| crystal | symmetry | method | remark | result |
|---|---|---|---|---|
| Ge2SeO3 | P21/c | ML-r2SCAN | without LO-TO splitting | ω_max(Γ) 882 cm-1 |
| Rb2ThCl8 | C2/m | ML-r2SCAN+rVV10 | - | shear modulus G 5.5 GPa |
| AgNbF6 | R-3 | ML-r2SCAN+rVV10 | - | E_form -2.89 eV/atom |
| monolayer TiS3 in contact with Cd(10-10) | - | ML-r2SCAN+rVV10 with HSE06 band edges | this method failed a lab check | n-type SBH 0.17 eV |